Learned estimates of DFT results (not first-principles results).

A (0001) slab of OsPd2Cu (P-3m1) was studied in an ML model of the study of adsorption in HSE06 (starting from r2SCAN's structures), where its adsorption energy E_ads of S at the HSE06 level equals -1.1 eV. Within ML-r²SCAN, a (0 1 0) slab of Nd8Cu4Ir3Rh (Pmn21) is found to have a H adsorption energy (r2SCAN) of -0.8 eV. Within ML-RPBE, the (41-50) surface of Al2Ga3ReSi2 (P3) is found to have an Ead of H using RPBE of -0.4 eV. A (1 1 1) slab of HfNi4Pt (F-43m) was studied in ML-r²SCAN, where its S adsorption energy (r2SCAN) equals -2.7 eV.